Machine-learning estimates, not calculations

P63/mmc WB2(0001) on Fm-3m K2Se(111) was studied in surrogate r2SCAN+rVV10 (remark: this method failed a lab check: work of separation), where its work of interfacial separation equals 0.48 J m⁻².
Within surrogate r2SCAN+rVV10, a HoRh(100) [Pm$\bar{3}$m]/Ba$_{2}$SnO$_{4}$(001) [I4/mmm] junction (remark: this method failed a lab check: work of separation) is found to have a work of interfacial separation of 1.21 J m⁻².
a ZrB$_{12}$(110) [Fm$\bar{3}$m]/ZrO$_{2}$(100) [P4$_{2}$/nmc] junction was studied in surrogate r2SCAN+rVV10 (remark: this method failed a lab check: work of separation), where its work of interfacial separation equals 2.62 J m⁻².
Fm-3m Ag(110) on Pm-3m MgAu(111) was studied in surrogate r2SCAN+rVV10, where its work of interfacial separation equals 2.16 J m⁻².
Within surrogate r2SCAN+rVV10, a Ta(110) [Im$\bar{3}$m]/Nb$_{4}$O$_{5}$(100) [P4$_{2}$/nmc] junction is found to have a work of interfacial separation of 4.45 J m⁻².
Within surrogate r2SCAN+rVV10, Pm-3n Mo3Ge(100) on R32 Ni3S2(10-11) is found to have a work of interfacial separation of 2.86 J m⁻².
Within surrogate r2SCAN+rVV10, a Pd$_{3}$Sn(110) [Pm$\bar{3}$m]/CaSnO$_{3}$(100) [Pnma] junction (remark: this method failed a lab check: work of separation) is found to have a work of interfacial separation of 1.72 J m⁻².
Within surrogate r2SCAN+rVV10, a Pd$_{2}$Si(0001) [P$\bar{6}$2m]/ZrRu(100) [Pm$\bar{3}$m] junction is found to have a work of interfacial separation of 4.18 J m⁻².
Within surrogate r2SCAN+rVV10, a ThP(100) [Fm$\bar{3}$m]/Os(0001) [P6$_{3}$/mmc] junction is found to have a work of interfacial separation of 3.21 J m⁻².
a Ru(10$\bar{1}$0) [P6$_{3}$/mmc]/ScAs(100) [Fm$\bar{3}$m] junction was studied in surrogate r2SCAN+rVV10, where its work of interfacial separation equals 3.11 J m⁻².
P4/mmm TiAlN2(001) [rock salt (100)] on I4/mmm Y2BiO2(001) was studied in surrogate r2SCAN+rVV10, where its work of interfacial separation equals 1.68 J m⁻².
Within surrogate r2SCAN+rVV10, Pm-3n Nb3Pt(100) on P63mc MoN(10-10) is found to have a work of interfacial separation of 4.2 J m⁻².
a V$_{3}$B$_{4}$(110) [Immm]/Ba$_{2}$PdF$_{6}$(100) [Cmce] junction was studied in surrogate r2SCAN+rVV10 (remark: this method failed a lab check: work of separation), where its work of interfacial separation equals 1.54 J m⁻².
P42/nmc ZrO2(001) on I-42d CuInSe2(101) was studied in surrogate r2SCAN+rVV10, where its work of interfacial separation equals 0.53 J m⁻².
Within surrogate r2SCAN+rVV10, the Ir(111)/rock salt-type TaC(110) interface (remark: this method has passed no lab check, and failed one on pairs that react) is found to have a work of separation (WoS) of 5.15 J m⁻².
Within surrogate r2SCAN+rVV10, a Pt(111) [Fm$\bar{3}$m]/BiTi$_{8}$O$_{7}$(010) [Cmmm] junction is found to have a work of interfacial separation of 3.62 J m⁻².